Learned estimates of DFT results for known or invented materials.

| Formula | Space group | Case | Functional | Result |
|---|---|---|---|---|
| Ti2MoIn | Fm-3m | - | ML-r²SCAN | modulus of rigidity (G) 51 GPa |
| Te3Se | C2/m | (20-3) surface | ML-r2SCAN+rVV10 | electron work function 4.81 eV |
| Cs2Sr3I8 | C2/m | - | ML-r2SCAN+rVV10 | electron effective mass 0.46 mₑ |
| AlN (11-20) (P6_3mc)/Bi2GeO5 (100) (Cmc2_1) | - | - | ML-r2SCAN+rVV10 with HSE06 band edges | valence-band offset (film minus the substrate) 0.40 eV |